| Compound | Symmetry | System | Functional | Remark | Result |
|---|---|---|---|---|---|
| BaZrN2 (001) on a TaON (100) substrate | - | - | ML-r2SCAN+rVV10 with HSE06 band edges | - | valence offset (film less substrate) 2.47 eV |
| LiCl (110) covered by Ir (111) | - | - | ML-r2SCAN+rVV10 with HSE06 band edges | - | electron barrier 4.38 eV |
| Ti8C5 (01-12)/Ge (111) | - | - | ML-r2SCAN+rVV10 | this method failed a lab check | work of separation 2.42 J/m² |
| Cu1 Ga1 Hg2 S4 | I-4, #82 | V_{Hg}^{×} center, Hg-rich | ML-r2SCAN+rVV10 | - | defect formation energy 1.15 eV |